{"formula": "Sr2SnSiN4", "sg": "P21", "xc": "ML-r2SCAN meta-GGA", "ε_inf": 5.08}
{"formula": "Sn6Ga7P7H36", "sg": "C2, #5", "xc": "ML-r2SCAN meta-GGA", "high-frequency dielectric constant ε∞ (r2SCAN)": 3.85}
{"formula": "MgAl4ZnS8", "sg": "I4mm", "xc": "ML-HSE06 hybrid DFT", "ε_inf": 4.64}
{"formula": "Ca3Ga2O6", "sg": "I4/mmm, #139", "xc": "ML-r2SCANh", "ε_inf": 3.58}